Surrogate-model predictions

| crystal | functional | remark | W_sep [J m⁻²] |
|---|---|---|---|
| Pnma NiGe(101) on P-3m1 ZrSe2(0001) | ML-predicted r2SCAN+rVV10 | this method failed a lab check: work of separation | 0.8 |